A fitted model's guesses for real and hypothetical materials (not simulated directly).

crystal, space group, case, method, remark, result
tetragonal CrCo2Rh, I-4m2, -, ML-r2SCAN, -, modulus of elasticity in shear 101 GPa
monolayer PdSe2/TiN(100), -, -, ML-r²SCAN+rVV10, -, unrelaxed separation energy per unit area 1.42 J/m²
monoclinic Tc4Hf5N10(10-2), C2/m, -, ML-r2SCAN, -, E_vac − EF 3.55 eV
cubic ZnAl, Pm-3m, "(Al_Zn + Zn_Al) defect complex, charge: 0", ML-r2SCAN, -, formation energy of a close antisite pair 0.21 eV
Ag4Zn3V3O12Cl, P63, -, ML-HSE06, -, estimated electronic band gap 3.70 eV
amorphous Al50Sc31Y19 oxide, -, -, an ML model of a learned potential, -, density 3.73 g/cm^3
monoclinic Rb5CuO3, C2, -, ML-r2SCAN, without LO-TO splitting, highest Γ-point phonon frequency 613 cm^-1
monoclinic Mg2V2O7 (magnesium pyrovanadate), C2/c, "neutral vacancy on the vanadium sublattice (v_V), V-rich", ML-r2SCAN, -, formation energy 12.24 eV
MgBe3Te4, C2, -, ML-r²SCAN+rVV10, -, modulus of elasticity in shear 30.1 GPa
Ar(100) (Fm-3m) with a TiAl(110) (P4/mmm) overlayer, -, -, ML-r²SCAN+rVV10, this method failed a lab check, ideal work of separation 0.12 J/m²
rhombohedral Sr3LaGa8Th4O24, R32, -, ML-r²SCAN+U, -, heat of formation -3.02 eV/atom
tetragonal LaSc2Al, P4/mmm, -, ML-r2SCAN, -, modulus of elasticity in shear 34.1 GPa
La2MgMnO6, R-3, -, ML-r²SCAN+U, -, K0 164 GPa
amorphous Al89La11 oxide, -, -, ML-r²SCAN+rVV10, a learned potential made the glass, formation energy -3.30 eV/atom
VZn3 on α-Ga2O3(0001), -, -, ML-r²SCAN with HSE06 band edges, this method failed a lab check, Ec − EF at the interface 1.01 eV
ScSe glass (atomic ratio Sc:Se = 31:69), -, -, ML-r²SCAN+rVV10, a learned potential made the glass, density 4.39 g/cm^3
hexagonal TaP (tantalum phosphide), P-6, -, ML-r2SCAN, -, K0 207 GPa
Dy2O3(110) (Ia-3) with an AlTi4N3(0001) (P63/mmc) overlayer, -, -, ML-r²SCAN+rVV10, this method failed a lab check, ideal work of separation 1.80 J/m²
hexagonal Na2SnN2, P63/mmc, -, ML-PBEsol, -, estimated electronic band gap 0.43 eV
GeAsTeS glass (atomic ratio Ge:As:Te:S = 23:26:25:26), -, -, ML-r²SCAN with HSE06's shift, a learned potential made the glass; this method failed a lab check, estimated Tauc gap energy ET 0.92 eV
Zn15.3Ge13.7Ga11.3O59.7 glass, -, -, ML-r²SCAN+rVV10, a learned potential made the glass, elastic modulus (E) 85 GPa
triclinic Fr2Ca2H10PtRh, P-1, -, ML-r2SCAN, -, electronic dielectric constant 4.20
orthorhombic Ti2Mo3Sn5, Pma2, -, ML-r2SCAN, -, estimated electronic band gap 0.00 eV
triclinic AlSnO(LuO3), P1, -, "ML-HSE06 with spin-orbit coupling where it matters, over all directions", -, electron band mass 0.78 m_0